Machine-learning estimates, not calculations

[ML-estimated r²SCAN+rVV10] Fd-3m LiGa(110) on P4/mbm Ta3B2(100): ideal work of separation (W_sep) = 2.76 J m⁻²
[ML-estimated r²SCAN+rVV10] Ir (110)/Sr3As4 (010) stack (remark: this method failed a lab check: work of separation): ideal work of separation (W_sep) = 2.69 J m⁻²
[ML-estimated r²SCAN+rVV10] TaB (010)/Ta5B6 (111) stack: ideal work of separation (W_sep) = 5.82 J m⁻²
[ML-estimated r²SCAN+rVV10] Imm2 Cu2SnTe3(121) on Pmn21 Te2SO7(010) (remark: this method failed a lab check: work of separation): ideal work of separation (W_sep) = 0.18 J m⁻²
[ML-estimated r²SCAN+rVV10] HgCdTe2 (100) [zincblende (110)]/InNbO4 (110) stack: ideal work of separation (W_sep) = 0.58 J m⁻²
[ML-estimated r²SCAN+rVV10] ErAs (100)/SiGe (110) stack (remark: this method failed a lab check: work of separation): ideal work of separation (W_sep) = 1.19 J m⁻²
[ML-estimated r²SCAN+rVV10] Cs2TeCl6 (110)/Ba3SiO5 (112) stack: ideal work of separation (W_sep) = 0.29 J m⁻²
[ML-estimated r²SCAN+rVV10] ZrW2 (110)/YRh2 (110) stack: ideal work of separation (W_sep) = 5.65 J m⁻²
[ML-estimated r²SCAN+rVV10] Pm-3m MgAu(110) on Cmcm ZrGe2(010): ideal work of separation (W_sep) = 2.03 J m⁻²
[ML-estimated r²SCAN+rVV10] Pm-3m YPt3(100) on Pnma LaAsTe(001) (remark: this method failed a lab check: work of separation): ideal work of separation (W_sep) = 2.48 J m⁻²
[ML-estimated r²SCAN+rVV10] Cmcm SrSn(001) on Fddd TiSi2(001): ideal work of separation (W_sep) = 1.36 J m⁻²
[ML-estimated r²SCAN+rVV10] Sr3SnO (100)/triclinic HfZrO4 (101) [baddeleyite (-101)] stack (remark: this method failed a lab check: work of separation): ideal work of separation (W_sep) = 1.37 J m⁻²
[ML-estimated r²SCAN+rVV10] Ibam Ti6Ge5(010) on P63/mmc Re(10-11): ideal work of separation (W_sep) = 4.6 J m⁻²
[ML-estimated r²SCAN+rVV10] Pd (111)/Rh2O3 (001) stack (remark: this method failed a lab check: work of separation): ideal work of separation (W_sep) = 2.4 J m⁻²
[ML-estimated r²SCAN+rVV10] SrHg (100)/ZrN (100) stack: ideal work of separation (W_sep) = 1.27 J m⁻²
[ML-estimated r²SCAN+rVV10] Na (110)/ZnF2 (110) stack (remark: this method failed a lab check: a work of adhesion's change between two substrates): separation work = 1.5 J m⁻²